Estimated by a model fitted to DFT

P4/mmm FePt(101) on P212121 BeO2H2(011) by surrogate r2SCAN+rVV10 (remark: this method failed a lab check: work of separation) => ideal work of separation 0.64 J m-2
hexagonal WN(0001)/cubic Ca3BiN(110) interface by surrogate r2SCAN+rVV10 (remark: this method failed a lab check: work of separation) => ideal work of separation 2.48 J m-2
R-3m SrZrN2(10-14) on Cmcm Al2TiO5(010) by surrogate r2SCAN+rVV10 => ideal work of separation 1.13 J m-2
hexagonal Ta2GaC(0001)/hexagonal Hf(0001) interface by surrogate r2SCAN+rVV10 => ideal work of separation 5.22 J m-2
ζ-Fe2N-structured W2C(101)/Ce(001) interface by surrogate r2SCAN+rVV10 (remark: this method has passed no lab check, and failed one on pairs that react) => ideal work of separation 4.05 J m-2
half-Heusler YPtSb(110)/cubic NaF(100) interface by surrogate r2SCAN+rVV10 => ideal work of separation 0.63 J m-2
face-centered cubic Pt(111)/tetragonal Mo5Si3(101) interface by surrogate r2SCAN+rVV10 => ideal work of separation 4.8 J m-2
I-42m Cu2ZnGeSe4(001) on I-42m Cu2CdSnTe4(001) by surrogate r2SCAN+rVV10 => ideal work of separation 0.45 J m-2